Calculated results with some random noise added

## polar orthorhombic hafnium oxide (space group #29), substitutional aluminum on the hafnium site complexed with substitutional silicon on the hafnium site
approximate hybrid DFT (HSE06) results
remark: the host may rearrange around Al_Hf–Si_Hf(+1)
donor level (+/0) above E$_{v}$: 0.83 eV

## 4H-silicon carbide, substitutional boron on the silicon site complexed with substitutional chlorine on the carbon site
approximate hybrid DFT (HSE06) results
donor level (+/0) above E$_{v}$: 2.91 eV